Machine-learning estimates for materials that may not exist.

crystal  symmetry  system  method  remark  result
GaSb/InAs$_{1-x}$P$_{x}$ (x = 0.4375) heterostructure (substrate: In$_{0.125}$Al$_{0.875}$Sb(001))  -  -  ML-HSE06 + SOC  this method failed a lab check  E$_{c}$(InAs$_{0.5625}$P$_{0.4375}$) - E$_{c}$(GaSb) -0.59 eV
Pb(111) on Hf-ended SrHfO3(101) (orthorhombic perovskite structure)  -  -  ML-r2SCAN+rVV10 with HSE06 band edges  -  electron Schottky barrier 2.59 eV
Zn(0001)/rock salt-type BaO(001)  -  -  ML-r2SCAN+rVV10 with HSE06 band edges  -  electron Schottky barrier 1.25 eV
Li$_{2}$Ag$_{5}$F$_{12}$  P$\bar{1}$  -  ML-rev-vdW-DF2  -  formation energy per atom -1.60 eV atom⁻¹
Cs$_{3}$Rb$_{5}$Tl$_{10}$Cl$_{18}$  P$\bar{1}$  -  ML-r2SCAN+rVV10  -  effective mass (holes) 3.7 m0
Ti$_{2}$CoB$_{2}$  P4/mbm  -  ML-r2SCAN meta-GGA  -  G 179 GPa
Zn$_{3}$Cu$_{20}$SnPt$_{8}$  P$\bar{3}$m1  -  ML-r2SCAN meta-GGA  -  plasma energy 5.13 eV
GeCl$_{2}$F$_{2}$  C2/c  -  ML-r2SCAN+rVV10  -  G 5.0 GPa
SrHf$_{x}$Ti$_{1-x}$O$_{3}$ (x = 0.5)/KTaO$_{3}$ heterostructure (substrate: SrTiO$_{3}$(001))  -  -  an ML model of a dielectric-dependent hybrid + SOC  this method failed a lab check  E$_{v}$(SrHf$_{0.5}$Ti$_{0.5}$O$_{3}$) - E$_{v}$(KTaO$_{3}$) 0.08 eV
Fe(110)/FeSi-type CoSi(001)  -  -  ML-r2SCAN+rVV10  this method failed a lab check  ideal work of separation (W$_{sep}$) 4.13 J m⁻²
a-Ga$_{0.9}$Dy$_{0.1}$O$_{1.5}$/4H-SiC  -  -  ML-r2SCAN with hybrid band edges  a learned potential made the glass; this method failed a lab check; 4f levels left out  E$_{c}$(Ga$_{0.9}$Dy$_{0.1}$O$_{1.5}$) - E$_{c}$(4H-SiC) -0.84 eV
ordered Hf$_{3}$Ge$_{0.5}$Si$_{0.5}$  Pm$\bar{3}$  (211) slab  ML-DFT (PBEsol)  -  WF 3.72 eV
FeRu$_{2}$Zr  P4/mmm  -  ML-r2SCAN meta-GGA  -  plasma energy 4.42 eV
Na$_{3}$CuF$_{6}$  P2$_{1}$/c  -  ML-HSE06 hybrid DFT  -  formation energy per atom -2.40 eV atom⁻¹
a-SiB$_{0.423}$C$_{2.423}$ (density 2.629 g/cm³)  -  -  ML-r2SCAN+rVV10  a learned potential made the glass  per-atom formation energy 0.43 eV atom⁻¹
lutetium vanadate  I4$_{1}$/amd  Lu self-interstitial, in the growth regime where the defect forms most readily  ML-r2SCAN with HSE06 band edges  further charges may be stable  E$_{form}$ (E$_{F}$ at midgap) 1.25 eV
monolayer HfS$_{2}$ supported on VN(100)  -  -  ML-r2SCAN+rVV10 with HSE06 band edges  this method failed a lab check  electron Schottky barrier 0.26 eV
KNbO$_{3}$/Ba$_{x}$Ca$_{1-x}$ZrO$_{3}$ (x = 0.5) heterostructure (substrate: La$_{0.5}$Y$_{0.5}$AlO$_{3}$(001))  -  -  an ML model of a dielectric-dependent hybrid + SOC  this method failed a lab check  E$_{v}$(KNbO$_{3}$) - E$_{v}$(Ba$_{0.5}$Ca$_{0.5}$ZrO$_{3}$) 0.17 eV
stack with a mixed oxide of promethium (50%) and technetium (50%) between amorphous SiO$_{2}$ and amorphous HfO$_{2}$  -  -  ML-r2SCAN meta-GGA  a learned potential made the glass; this method failed a lab check; the HfO2 is largely crystalline  ΔV$_{th}$ -0.397 V
Mg$_{2}$SnGeN$_{4}$  Pmn2$_{1}$  Ni dopant on a Sn site  ML-r2SCAN with HSE06 band edges  further charges may be stable  (0/-1) level relative to the valence band maximum 1.38 eV
ordered Ta$_{0.5}$Nb$_{0.5}$Pt$_{2}$  C2/m  -  ML-r2SCAN meta-GGA  -  bulk modulus B$_{0}$ 265 GPa
Ba$_{2}$Y$_{8}$Fe$_{13}$  P$\bar{3}$m1  -  ML-r2SCAN meta-GGA  -  bulk modulus B$_{0}$ 43.7 GPa
CoRhAu2As2  P-4m2  -  ML-r2SCAN meta-GGA  -  formation energy per atom -0.10 eV atom⁻¹
C$_{28}$H$_{16}$Cd$_{2}$N$_{4}$O$_{8}$  P$\bar{1}$  -  ML-r2SCAN+rVV10  -  estimated bandgap energy 2.79 eV